compound & space group & system & theory & remark & result \\
\hline
junction between In$_{0.125}$Al$_{0.25}$Ga$_{0.625}$N and In$_{0.125}$Al$_{0.75}$Ga$_{0.125}$N, coherently strained to (0001)-oriented In$_{0.25}$Ga$_{0.75}$N & - & - & ML-HSE06+SOC & this method failed a lab check & band offset CBM(In$_{0.125}$Al$_{0.75}$Ga$_{0.125}$N) − CBM(In$_{0.125}$Al$_{0.25}$Ga$_{0.625}$N) 0.53 eV \\
F6 Ir1 Mg1 & P-1 & - & ML-HSE & - & estimated VBM–CBM gap 2.20 eV \\
Cs3Rb9Cu4Ge16 & Cmc21 & - & ML-r²SCAN & - & bulk elastic modulus 17.1 GPa \\
CdZr4(PO4)6 & R-3 & - & ML-r²SCAN & without LO-TO splitting & highest optical phonon frequency at Γ 1238 1/cm \\
Br2 Eu1 Ni1 O2 Sr1 & I4mm & - & ML-r2SCAN+U & - & estimated VBM–CBM gap 0.30 eV \\
Ge1 Pd5 Y1 & P4/mmm & - & ML-r²SCAN & - & formation energy from the elements -0.74 eV atom⁻¹ \\
monolayer SnS2 on Mg(0001) & - & - & ML-r2SCAN+rVV10 & - & work per unit area to rigidly separate the interface 7.94 J/m2 \\
BeGe3O7 & Cmcm & (041) surface & ML-RPBE & - & RPBE-calculated carbon adsorption energy ΔE_C* 4.38 eV \\
C5 Nb3 P2 Sc5 & Fddd & vacancy-mediated phosphorus self-diffusion, path: the easiest & ML-r2SCAN on a learned potential's paths & - & E$_{m}$ 3.25 eV \\
Ga1 S8 Ti2 V2 & Pm-3m & - & ML-r²SCAN & - & bulk elastic modulus 83 GPa \\
Ba2 Ce1 N6 Ta2 & I4/mmm & - & ML-r²SCAN & - & effective mass (holes) 0.91 mₑ \\
LaY3Rh12 & R3 & - & ML-r²SCAN & - & formation energy from the elements -0.54 eV atom⁻¹ \\